Values estimated by a neural network for real and hypothetical materials (not calculations)

With ML-r2SCAN+U, we obtain for orthorhombic Fe2BaO4 in No. 36 a mean linear thermal expansion at 300 K of 9.0 ppm/K.

Calculations on a NbSn2 contact to Si (110) with ML-r2SCAN with HSE06 band edges (remark: this method failed a lab check) yield an electron barrier of 0.50 eV.

With ML-r2SCAN, we obtain for hexagonal IrB in No. 194 a bulk modulus of 327 GPa.

Calculations on the PbGe0.75Ti0.25O3/PbZrO3 heterojunction grown on BiAl0.25Sc0.75O3(001) with an ML model of a dielectric-dependent hybrid + spin-orbit coupling (remark: this method failed a lab check) yield a hole barrier from the first layer into the second of -0.07 eV.

With ML-HSE06, we obtain for tetragonal Ce3Si6C11 in No. 100 a predicted band gap of 0.26 eV.

With ML-r2SCAN+rVV10, we obtain for a film of TiSb2 (101) [I4/mcm] on LaOS (111) [Cmce] (remark: this method failed a lab check) a work of separation of 1.04 J/m².

Calculations on orthorhombic AgCuCs2PoTe4 in No. 19 with ML-r2SCAN+rVV10 yield a predicted band gap of 0.61 eV.

Calculations on monoclinic La2HPO2 in No. 8 (at 300 K) with ML-r2SCAN yield an isotopically pure lattice thermal conductivity of 5.9 W/(m K).

With ML-r2SCAN, we obtain for a neutral Al vacancy in orthorhombic AlAg3 in No. 59 (Al-rich) a formation energy of 1.01 eV.

Calculations on monoclinic W3TeS5 in No. 8 with ML-r2SCAN yield an electronic permittivity of 11.4.

With ML-r2SCAN+rVV10, we obtain for monoclinic Ba6SbAs2I3 in No. 12 a predicted band gap of 1.29 eV.

Calculations on Sr3CaSn8Rh4 in Cmcm with ML-r2SCAN yield a shear modulus of 32.1 GPa.

Calculations on monoclinic SnLaCsSe3 in No. 11 with ML-r2SCAN+rVV10 yield a formation energy of -1.53 eV per atom.

With ML-r2SCAN, we obtain for rhombohedral Au4Sc3Y in No. 166 a bulk modulus of 105 GPa.

With ML-r2SCAN+rVV10, we obtain for tetragonal ZnRh5Sc2B2 in No. 127 a formation energy of -0.87 eV per atom.

With ML-r2SCAN on a learned potential's paths, we obtain for P diffusing interstitially in orthorhombic Zr3Ta7PW8 in No. 62 (path: the easiest) a migration barrier of 1.73 eV.

With ML-r2SCAN+rVV10, we obtain for cubic K2SiF6 in No. 225 a bulk modulus of 28.7 GPa.

Calculations on a ZrNi2Ga contact to 4H-SiC (0001) with ML-r2SCAN yield an interface energy of 1.39 J/m².

Calculations on hexagonal OsRb2O3 in No. 176 with ML-r2SCAN yield a static dielectric constant of 6.30.

With ML-r2SCAN+rVV10, we obtain for amorphous In6Ge5Te89 (remark: a learned potential made the glass) a Young's modulus of 20.0 GPa.

Calculations on amorphous As5Sb12Se19Te64 with ML-HSE06 (remark: a learned potential made the glass) yield a predicted gap without tail states of 1.21 eV.

Calculations on the interface between Co (0001) and Cu2O (111) with ML-r2SCAN+rVV10 with HSE06 band edges yield an electron barrier of 0.94 eV.

With ML-HSE06 + spin-orbit coupling, we obtain for the In0.375Al0.4375Ga0.1875As/Al0.25In0.75P heterojunction grown on In0.1875Al0.25Ga0.5625As(110) (remark: this method failed a lab check) an electron barrier from the first layer into the second of 0.11 eV.

Calculations on a film of NbSe2 (0001) [P6_3/mmc] on MnSe (100) [Fm-3m] with ML-r2SCAN+rVV10 (remark: this method failed a lab check) yield a work of separation of 0.56 J/m².

Calculations on a dilute solid solution of lanthanum in cubic Ir in No. 225 with ML-r2SCAN yield a heat of solution from its element of 1.77 eV.

Calculations on NbBa16Si7Ge8As32 in P-4 with ML-r2SCAN yield a bulk modulus of 46.2 GPa.

With ML-r2SCAN+rVV10, we obtain for amorphous Al13P7Se80 (remark: a learned potential made the glass) a Young's modulus of 15.9 GPa.

With ML-r2SCAN with hybrid band edges, we obtain for a-Zr0.6Sc0.4O1.8/4H-SiC (remark: a learned potential made the glass; this method failed a lab check) an electron barrier of 0.40 eV.

Calculations on the (100) surface of ScPaSb6Pt9S28 in P21 (from the bulk band edges) with ML-HSE06 yield an ionization potential of 5.83 eV.

Calculations on a film of BN (110) [F-43m] on Ba2SnO4 (001) [I4/mmm] with ML-r2SCAN+rVV10 (remark: this method failed a lab check) yield a work of separation of 0.80 J/m².

With ML-r2SCAN and r2SCAN+rVV10, we obtain for orthorhombic Ta4Ba6SeS16 in No. 69 a static dielectric constant of 25.8.

With ML-r2SCAN, we obtain for trigonal CuNi2Ba2 in No. 147 a resistivity at 300 K of 43.2 μΩ cm.